| formula | theory | remark | hole barrier from the first layer into the second [eV] |
|---|---|---|---|
| ZnxMg1−xSe (x = 0.8125)/In0.1875Al0.0625Ga0.75As heterostructure, (001) orientation, at the in-plane lattice constant of InP | ML-HSE06 with spin–orbit coupling | this method failed a lab check | -1.01 |
| In0.0625Al0.625Ga0.3125As/In0.375Al0.625As0.4375P0.5625 heterostructure, (001) orientation, at the in-plane lattice constant of GaAs | ML-HSE06 with spin–orbit coupling | this method failed a lab check | 0.23 |
| ZnxMg1−xS (x = 0.25)/In0.125Al0.3125Ga0.5625As heterostructure, (001) orientation, at the in-plane lattice constant of Zn0.375Cd0.625S | ML-HSE06 with spin–orbit coupling | this method failed a lab check | -2.06 |
| InxGa1−xSb (x = 0.5)/InxGa1−xSb (x = 0.6875) heterostructure, (001) orientation, at the in-plane lattice constant of GaSb | ML-HSE06 with spin–orbit coupling | this method failed a lab check | -0.06 |
| MgS1−xSex (x = 0.625)/InxAl1−xAs (x = 0.5625) heterostructure, (110) orientation, at the in-plane lattice constant of GaP | ML-HSE06 with spin–orbit coupling | this method failed a lab check | -2.02 |
| In0.1875Ga0.8125Sb/AlAs0.375Sb0.625 on InAs(001) | ML-HSE06 with spin–orbit coupling | this method failed a lab check | 0.67 |
| In0.0625Al0.9375As0.8125P0.1875/GaSb1−xPx (x = 0.625) heterostructure, (110) orientation, at the in-plane lattice constant of InP | ML-HSE06 with spin–orbit coupling | this method failed a lab check | -0.68 |
| InAs/In0.5625Al0.4375As0.875Sb0.125 heterostructure, (001) orientation, at the in-plane lattice constant of InAs | ML-HSE06 with spin–orbit coupling | this method failed a lab check | -0.01 |
| Al0.625Ga0.375As0.8125Sb0.1875/InxAl1−xP (x = 0.125) heterostructure, (001) orientation, at the in-plane lattice constant of Si0.34375Ge0.65625 | ML-HSE06 with spin–orbit coupling | this method failed a lab check | 0.97 |
| AlAs1−xPx (x = 0.625)/AlxGa1−xAs (x = 0.8125) heterostructure, (001) orientation, at the in-plane lattice constant of In0.25Ga0.75As | ML-HSE06 with spin–orbit coupling | this method failed a lab check | -0.26 |
| In0.1875Al0.125Ga0.6875As0.1875P0.8125/Al0.0625Ga0.9375As0.875Sb0.125 heterostructure, (001) orientation, at the in-plane lattice constant of GaAs | ML-HSE06 with spin–orbit coupling | this method failed a lab check | -0.55 |
| In0.5Al0.5As/GaSb on InP(001) | ML-HSE06 with spin–orbit coupling | this method failed a lab check | -1.14 |
| InxGa1−xAs (x = 0.875)/In0.8125Ga0.1875As0.6875P0.3125 heterostructure, (001) orientation, at the in-plane lattice constant of In0.375Ga0.625As | ML-HSE06 with spin–orbit coupling | this method failed a lab check | 0.19 |
| AlxGa1−xAs (x = 0.5)/InxGa1−xAs (x = 0.125) heterostructure, (001) orientation, at the in-plane lattice constant of InP | ML-HSE06 with spin–orbit coupling | this method failed a lab check | -0.24 |
| In0.625Ga0.375As/In0.0625Al0.9375As on GaAs(001) | ML-HSE06 with spin–orbit coupling | this method failed a lab check | 0.71 |
| Si1−xGex (x = 0.53125)/Si1−xSnx (x = 0.0625) heterostructure, (110) orientation, at the in-plane lattice constant of Ge | ML-HSE06 with spin–orbit coupling | this method failed a lab check | 0.19 |
| In0.1875Al0.8125As/InP on GaAs(110) | ML-HSE06 with spin–orbit coupling | this method failed a lab check | -0.10 |
| MgS0.3125Te0.6875/Hg0.0625Mg0.9375Te on CdTe(001) | ML-HSE06 with spin–orbit coupling | this method failed a lab check | -0.03 |
| Si1−xGex (x = 0.3125)/Si0.78125Ge0.09375Sn0.125 heterostructure, (001) orientation, at the in-plane lattice constant of Si0.875Ge0.125 | ML-HSE06 with spin–orbit coupling | this method failed a lab check | -0.26 |
| In0.625Ga0.375As0.6875P0.3125/Si1−xGex (x = 0.21875) heterostructure, (001) orientation, at the in-plane lattice constant of Ge | ML-HSE06 with spin–orbit coupling | this method failed a lab check | 0.02 |
| AlxGa1−xSb (x = 0.8125)/In0.1875Al0.25Ga0.5625Sb heterostructure, (001) orientation, at the in-plane lattice constant of GaAs | ML-HSE06 with spin–orbit coupling | this method failed a lab check | -0.32 |
| ZnxMg1−xS (x = 0.5)/AlAs heterostructure, (001) orientation, at the in-plane lattice constant of InP | ML-HSE06 with spin–orbit coupling | this method failed a lab check | -1.41 |
| AlAs/Al0.25Ga0.75As0.75Sb0.25 heterostructure, (001) orientation, at the in-plane lattice constant of InP | ML-HSE06 with spin–orbit coupling | this method failed a lab check | -0.61 |
| Al0.375Ga0.625As0.9375P0.0625/Al0.5625Ga0.4375As on GaAs(001) | ML-HSE06 with spin–orbit coupling | this method failed a lab check | 0.09 |
| InP1−xSbx (x = 0.4375)/Si1−xGex (x = 0.21875) heterostructure, (110) orientation, at the in-plane lattice constant of In0.2Ga0.8As | ML-HSE06 with spin–orbit coupling | this method failed a lab check | 0.56 |
| CdS1−xSex (x = 0.125)/AlxGa1−xAs (x = 0.1875) heterostructure, (001) orientation, at the in-plane lattice constant of GaAs | ML-HSE06 with spin–orbit coupling | this method failed a lab check | -1.14 |
| InxGa1−xP (x = 0.25)/MgS heterostructure, (001) orientation, at the in-plane lattice constant of AlAs | ML-HSE06 with spin–orbit coupling | this method failed a lab check | 2.16 |
| ZnO/InxAl1−xN (x = 0.125) heterostructure, (0001) orientation, at the in-plane lattice constant of Al0.1875Ga0.8125N | ML-HSE06 with spin–orbit coupling | this method failed a lab check | 0.56 |
| MgSe/Si0.71875Ge0.1875Sn0.09375 on Zn0.875Cd0.125Se(001) | ML-HSE06 with spin–orbit coupling | this method failed a lab check | -1.88 |
| Al0.125Ga0.875As0.8125Sb0.1875/In0.75Al0.1875Ga0.0625As heterostructure, (110) orientation, at the in-plane lattice constant of InP | ML-HSE06 with spin–orbit coupling | this method failed a lab check | 0.20 |
| Hg0.125Mg0.875Se0.25Te0.75/InSb heterostructure, (001) orientation, at the in-plane lattice constant of InAs0.3125Sb0.6875 | ML-HSE06 with spin–orbit coupling | this method failed a lab check | -1.34 |
| Si1−xGex (x = 0.28125)/Si1−xSnx (x = 0.0625) heterostructure, (001) orientation, at the in-plane lattice constant of Si0.25Ge0.75 | ML-HSE06 with spin–orbit coupling | this method failed a lab check | 0.06 |